Estimates, from a fitted model

# ML-estimated ΔH_f [eV/atom]; ML-estimated highest phonon frequency [cm⁻¹]; ML-estimated bulk modulus K [gigapascals]; ML-estimated volume per atom [Å³ per atom]
Ho$_2$Pb$_2$O$_7$ (Fd-3m): -2.34 678 167 13.5
V2PtO6: -1.87 871 100 11.4
Sr$_5$Ru$_2$O$_{10}$ (P6$_3$/mmc): -2.43 727 109 14.3
Mo3W2N3: -0.34 637 361 11.3
S$_4$Si: -0.51 662 12.4 24
RbBrF$_2$: -1.82 425 16.8 22
MgS$_2$: -1.17 482 68 18.7
Rb$_2$CsSbCl$_6$: -1.73 282 13.6 35
ErAlRh: -0.91 315 114 18.6
Cu$_3$Pb: 0.06 205 98 15.1
CoAgBr$_3$: -0.63 226 19.5 26
BaWS$_4$: -1.21 489 28.6 27
TiC$_{0.372}$N$_{0.558}$: -1.52 657 267 10.0
K2CdCl4: -1.91 248 18.8 29
Ba$_7$Ag$_3$: -0.16 104 14.0 46
Gd$_5$Pb$_4$: -0.67 148 53 30
TbS0.6Te0.4I: -1.86 286 24.8 34
Mg$_2$Zn: -0.09 280 45.8 19.3
InPt: -0.55 179 138 19.3
Li$_2$La$_4$Be$_2$PdO$_{10}$: -3.04 827 125 12.0
AlCu$_3$: -0.18 301 131 12.4
Te$_{0.36}$Se$_{0.64}$: -0.03 209 18.9 28
SrAl2S4: -1.74 508 41.8 23
Eu$_3$ReP$_6$O$_{23}$: -2.74 1238 66 13.3